(111) Cr23C6-type Fe23C6 surface by ML-r2SCAN → vacuum work function 4.44 eV
TbPr2Si4 [I4/mmm], (101) surface by ML-r2SCAN → vacuum work function 3.56 eV